Estimates, from a fitted model

For each compound: ML-estimated static dielectric constant; ML-estimated formation enthalpy [eV per atom]; ML-estimated Debye temperature [K]; ML-estimated melting temperature [K]
Sr2Mg0.95Zn0.05WO6 (Fm-3m) | 19, -3.0, 450, 2248
Bi3Te4Cl5S10 | 25, -0.36, 166, 639
Hg2Er2N2O (Pnma) | 20, -1.4, 232, 1461
PdLi2S2I2O13 | 7.1, -1.2, 268, 702
ZnGeSb2 | 17, -0.08, 259, 770
W3SnMgNd2O12 | 21, -2.6, 364, 1616
ErMoO4I | 11, -2.5, 249, 1514
BiTi2Y2P5O21 | 16, -2.9, 464, 1386